Machine-learning estimates, not calculations

[ML-predicted HSE06] anatase TiO2, nearest-neighbour pair of a single Zr atom replacing Ti and interstitial Cu: E_B (neutral) = -0.04 eV